Machine-learning estimates, not calculations

Co(0001) in contact with CaMoO4(112) (scheelite structure) by surrogate r2SCAN+rVV10 (remark: this method failed a lab check: a work of adhesion's change between two substrates) => ideal work of separation 0.87 J m⁻²